# Output of a DFT surrogate

compound	theory	remark	Φm,eff [eV]
crystalline Sc3Zr–ZrO2 interface	ML-DFT (r2SCAN)	a learned potential made the glass; this method failed a lab check	3.48
NiSi3–SiO2 interface	ML-DFT (r2SCAN)	a learned potential made the glass; this method failed a lab check	4.25
Mg3Be–HfO2 interface, with 4.5 O/nm² at the interface	ML-DFT (r2SCAN)	a learned potential made the glass; this method failed a lab check	3.37
Al3Mo on amorphous ZrO2	ML-DFT (r2SCAN)	a learned potential made the glass; this method failed a lab check	3.68